Machine-learning estimates for real and hypothetical materials (not calculations)

Compound, Space group, System, Theory, Result
Hf3Pt3In2Sb, Imm2, neutral In monovacancy (V_In), ML-r²SCAN, change in total supercell magnetisation on introducing a vacancy -0.003 μB
Rh2RuNi9, P4/mmm, -, ML-r²SCAN, volume per atom 11.5 Å3/atom